Estimates for ideal, clean interfaces

compound  theory  separation work [J m-2]
Pnnm InS(101)/R-3m RbHoO2(0001) stack  ML-predicted r2SCAN+rVV10  0.4